Calculated results with some random noise added

The C_Al-C_Al complex in α-alumina was studied in approximate HSE06 (remark: C_Al–C_Al(-4) may not be converged), where its (2−/4−) defect level below the bottom of the conduction band equals 2.15 eV.
The Ga_Si-P_C complex in 4H-silicon carbide was studied in approximate HSE06 (remark: at or just beyond a band edge in HSE06), where its (+/0) defect level above the top of the valence band equals 0.08 eV.
Within approximate HSE06, the Ca_Al-Ca_Al complex in w-aluminum nitride is found to have a (+/0) defect level above the top of the valence band of 0.46 eV.